Calculated results with some random noise added

Within approximate HSE06, the La-N pair (La_Hf–N_O) in zircon-type HfSiO4 is found to have a binding energy (positive if they attract) (between neutral defects) of 1.68 eV.

Within approximate HSE06, Ca on Zr's site next to Ge on Zr's site in monoclinic ZrO2 in P21/c (remark: the host may rearrange around Ca_Zr–Ge_Zr(0); the host may rearrange around Ca_Zr(0)) is found to have a binding energy (positive if they attract) (Ca_Zr(0) + Ge_Zr(0) → Ca_Zr–Ge_Zr(0)) of 0.76 eV.

The Bi-P pair (Bi_Ge–P_Ge) in alpha-Ge was studied in approximate HSE06, where its binding energy (positive if they attract) (Bi_Ge(+1) + P_Ge(+1) + 2 e⁻ → Bi_Ge–P_Ge(0)) equals 0.35 eV.

Within approximate HSE06, Ga on Si's site next to interstitial H in diamond cubic Si in Fd-3m is found to have a binding energy (positive if they attract) (Ga_Si(-1) + H_i(+1) → Ga_Si–H_i(0)) of 0.96 eV.

Within approximate HSE06, the C-Zn pair (C_O–Zn_Ga) in beta-Ga2O3 in C2/m (remark: the host may rearrange around C_O–Zn_Ga(+5); C_O–Zn_Ga(+5) may not be converged) is found to have a binding energy (positive if they attract) (C_O(+4) + Zn_Ga(+1) → C_O–Zn_Ga(+5)) of 4.56 eV.

Within approximate HSE06, the F-Hf pair (F_O–Hf_Al) in α-Al2O3 in R-3c is found to have a binding energy (positive if they attract) (F_O(-1) + Hf_Al(0) → F_O–Hf_Al(-1)) of 2.27 eV.

Ti on Si's site next to interstitial H in 4H-SiC in P63mc was studied in approximate HSE06, where its binding energy (positive if they attract) (between neutral defects) equals 0.53 eV.

Within approximate HSE06, the Mg-vacancy pair (Mg_In–v_O) in bixbyite In2O3 in Ia-3 is found to have a binding energy (positive if they attract) (Mg_In(-1) + v_O(+2) → Mg_In–v_O(+1)) of 0.96 eV.

Within approximate HSE06, S on O's site next to interstitial F in monoclinic HfO2 in P21/c (remark: S_O–F_i can rearrange into a lower defect; F_i can rearrange into a lower defect) is found to have a binding energy (positive if they attract) (S_O(0) + F_i(-1) → S_O–F_i(-1)) of 0.4 eV.

Within approximate HSE06, Si on Ga's site next to Sn on In's site in InGaZnO4 in P2/m (an ordered alloy) is found to have a binding energy (positive if they attract) (Si_Ga(+1) + Sn_In(+1) → Si_Ga–Sn_In(+2)) of -0.51 eV.

The Sn-vacancy pair (Sn_Zn–v_Zn) in B4 ZnO was studied in approximate HSE06, where its binding energy (positive if they attract) (Sn_Zn(+2) + v_Zn(-1) → Sn_Zn–v_Zn(+1)) equals 1.48 eV.

The C-vacancy pair (C_As–v_B) in zinc-blende BAs was studied in approximate HSE06, where its binding energy (positive if they attract) (C_As(-1) + v_B(-2) → C_As–v_B(-3)) equals -0.49 eV.

Within approximate HSE06, the Ga-Na pair (Ga_Si–Na_i) in alpha-quartz SiO2 is found to have a binding energy (positive if they attract) (Ga_Si(-1) + Na_i(+1) → Ga_Si–Na_i(0)) of 1.26 eV.